Estimates for ideal, clean interfaces

- C2/m BaBiO3(10-1) on P-62m SrAs(10-10): ML-r2SCAN+rVV10 work of separation 2 J/m²